Rough figures, taken from calculations and perturbed at random.

We report the approximate hybrid DFT (HSE06) pair binding energy for neutral defects (positive = bound) for a defect pair of substitutional Te and the C interstitial in Si-I (remark: the host may rearrange around Te_Si–C_i(0)) as 1.4 eV.
For the barrier height ΦBp of a PdIn/AlN(000-1) Schottky junction (remark: this method failed its lab check), approximate r2SCAN with HSE06 band edges yields 1.51 eV.
System: a-Ti0.62Si0.38/Si interface model 2 with Sb_Si in plane 2 (site 1, 4 Si in the first shell); functional: approximate r2SCAN (VASP, relaxed); ΦBn shift: about -0.21 eV.
Density functional theory with approximate r2SCAN (VASP, relaxed, cells: 2, spin orbit: False) puts the ΦBn shift for Sb for Si in plane 2 (site 1, with 4 Si as neighbours) at a contact of amorphous Ti0.50Si0.50 on Si, sample 1 at 0.04 eV.
Checked the approximate r2SCAN with HSE06 band edges barrier height ΦBn for an ErSi/AlP(110) Schottky junction (remark: this method failed a lab check: a barrier's change between two contacts on one III–V crystal; this method failed a lab check: a barrier's change between two nitrides or other such compounds on Si or Ge; 4f levels left out) and got 0.2 eV.
The approximate r2SCAN+rVV10 with HSE06 band edges result for the conduction band lineup (top layer measured from the bottom layer) of 1L-BN/1L-MgBr2 is about 1.4 eV.
[approximate hybrid DFT (HSE06)] The 3D migration energy barrier Em for F migration by the interstitial mechanism in GaAs (F-43m, zinc-blende, charge -1) is 0.94 eV.
